ML-DFT (r2SCAN) predicts that Cs2Cu3Sn2Ge3O14 (P212121) has a m_e* (DOS) of 7.0 m_0. ML-r²SCAN+rVV10 gives Ge₃WO₆ (C2/c, #15) a m_e* (DOS) of 4.2 m_0. ML-DFT (r2SCAN) predicts that La₂Ba₃O₆ (Pmc2₁, #26) has a m_e* (DOS) of 0.70 m_0. ML-r²SCAN+rVV10 predicts that Tl₂Ho₃Cs₅GeS₁₀ (P1̄, #2) has a m_e* (DOS) of 1.79 m_0. ML-r²SCAN+rVV10 predicts that Pb₆Sn₃Cd₅Al₄Br₄₀ (P1̄, #2) has a m_e* (DOS) of 2.58 m_0. ML-DFT (r2SCAN) predicts that ReLaSr₂I₆ (P2₁/c, #14) has a m_e* (DOS) of 5.4 m_0. ML-DFT (r2SCAN) gives AgZnAlF6 (P-31c) a m_e* (DOS) of 0.53 m_0. ML-r²SCAN+rVV10 gives LuGa8V7O24 (Cc) a m_e* (DOS) of 8.7 m_0. ML-r²SCAN+rVV10 gives Ba(H2PO2)2 (Ccce) a m_e* (DOS) of 1.13 m_0. ML-DFT (r2SCAN) gives Pr2W4O15 (P-1) a m_e* (DOS) of 5.8 m_0. ML-DFT (r2SCAN) predicts that BaSmMgNbO6 (F-43m) has a m_e* (DOS) of 3.8 m_0. ML-DFT (r2SCAN) gives Zn₂CuF₆ (P4₂/mnm, #136) a m_e* (DOS) of 18.5 m_0. ML-r²SCAN+rVV10 predicts that ZnBeTe₂ (Pmn2₁, #31) has a m_e* (DOS) of 0.81 m_0. ML-DFT (r2SCAN) predicts that LiNaKPS₄ (P2₁, #4) has a m_e* (DOS) of 1.18 m_0. ML-r²SCAN+rVV10 gives C18H28N2Ge2 (P-1) a m_e* (DOS) of 5.4 m_0. ML-r²SCAN+U predicts that Ag₂Mn₂ScP₃O₁₂ (C2, #5) has a m_e* (DOS) of 0.53 m_0.